Task: estimate the ML-r2SCAN shifted to the HSE06 gap result for Cu2Hf3S7 [P63].
Answer: optical birefringence at 589 nm 0.19